Estimated by a model fitted to DFT

ML-HSE06 run on wurtzite GaN, nearest-neighbor pair of interstitial hydrogen and yttrium replacing a gallium atom finished: energy lowering upon pairing, Y_Ga(0) + H_i(-1) → Y_Ga–H_i(-1) = 0.55 eV
ML-HSE06 run on wurtzite AlN, Zn_Al substitution paired with substitutional Zr on the Al sublattice finished: binding energy of the pair in charge state 0 = 0.67 eV
ML-predicted HSE06 run on 4H-SiC, C_i interstitial beside a Zn_C substitution finished: charge-conserving binding energy for Zn_C(-2) + C_i(0) → Zn_C–C_i(-2) = 1.11 eV
ML-predicted HSE06 run on B3 AlAs, Te substituting for As next to a Cu_i interstitial finished: binding energy for all-neutral constituents = 0.96 eV
ML-estimated HSE06 run on polar orthorhombic HfO2, F_O-Sn_Hf pair finished: pair binding energy at total charge -1 = 0.83 eV
ML-HSE06 run on rock-salt MgO, complex of a titanium atom occupying a magnesium site and an extra, interstitial carbon atom finished: binding energy of the -2 complex = 1.26 eV
estimated HSE06 run on sapphire (Al2O3), carbon atom at an interstitial site next to a Mn_i interstitial finished: stabilization energy of the pair in C_i(-2) + Mn_i(0) → C_i–Mn_i(-2) = 1.35 eV
surrogate HSE06 run on beta-Si3N4 (P63/m), interstitial H next to a N_i interstitial finished: binding energy of the pair in charge state -2 = 2.17 eV
surrogate HSE06 run on β-Ga2O3, substitutional Ba on the Ga site and F at an interstitial site on neighbouring sites finished: binding energy (positive if they attract) (between neutral defects) = 1.31 eV
estimated HSE06 run on α-quartz SiO2 (P3221), Fe_Si substitutional defect as a nearest neighbour of substitutional C on the Si site finished: charge-neutral pair binding energy = 0.69 eV
ML-estimated HSE06 run on Ge-I, Pt on Ge's site next to Sb on Ge's site finished: binding energy (positive if they attract) (Pt_Ge(0) + Sb_Ge(+1) → Pt_Ge–Sb_Ge(+1)) = 0.26 eV
ML-predicted HSE06 run on bixbyite In2O3, first-neighbour pair formed by an interstitial Cl atom and the Sn_In substitutional defect finished: binding energy (positive if they attract) (Fermi level at mid-gap) = -0.45 eV
ML-HSE06 run on quartz-type GeO2, Ga substituting for O adjacent to substitutional K on the Ge site finished: binding energy (positive if they attract) (Ga_O(0) + K_Ge(-3) → Ga_O–K_Ge(-3)) = 2.05 eV
ML-estimated HSE06 run on HfZrO4 (Pc), Cu at a Hf site next to interstitial Li, an ordered alloy finished: binding energy (positive if they attract) (Cu_Hf(+1) + Li_i(+1) → Cu_Hf–Li_i(+2)) = 0.57 eV
surrogate HSE06 run on Si-I, Au in place of one Si atom paired with Pd at a Si site finished: defect-pair binding energy for Au_Si(0) + Pd_Si(+1) → Au_Si–Pd_Si(+1) = 1.48 eV
surrogate HSE06 run on zinc-blende SiGe (F-43m), nearest-neighbour configuration of a single B atom replacing Si and Pt occupying one Si site, an ordered alloy finished: binding energy for E_F pinned at the valence band's top = 0.48 eV
ML-HSE06 run on 2H-MoS2, As on Mo's site next to Sr on Mo's site finished: pair binding energy at total charge -2 = 0.53 eV
surrogate HSE06 run on cubic CaF2, nearest-neighbour pair of substitutional Ta on the Ca site and a single Ag atom replacing Ca finished: binding energy (positive if they attract) (Ag_Ca(-1) + Ta_Ca(0) → Ag_Ca–Ta_Ca(-1)) = 0.42 eV
estimated HSE06 run on bulk 2H-WSe2, substitutional lanthanum on the tungsten sublattice next to silicon substituting for tungsten finished: complex binding energy with E_F at the conduction band's bottom = -0.73 eV
ML-estimated HSE06 run on rhombohedral LaAlO3, first-neighbour pair formed by P substituting for O and an interstitial N atom finished: binding energy (attraction positive) for P_O(+1) + N_i(+1) → P_O–N_i(+2) = 2.13 eV
estimated HSE06 run on InGaZnO4 (P2/m), In on O's site next to a vacancy of Ga, an ordered alloy finished: binding energy (positive if they attract) (In_O(+3) + v_Ga(-1) → In_O–v_Ga(+2)) = 6.94 eV
ML-HSE06 run on zincite (ZnO), nearest-neighbour configuration of Se substituting for O and Al substituting for Zn finished: defect-pair binding energy for Al_Zn(+1) + Se_O(0) → Al_Zn–Se_O(+1) = -0.19 eV
ML-DFT-HSE06 run on zircon-type hafnium silicate, substitutional Fe on the Hf site adjacent to the vanadium interstitial finished: pairing energy (Fe_Hf′′ + vanadium_i^{×} ⇌ (Fe_Hf–vanadium_i)′′, energy released on pairing) = 1.37 eV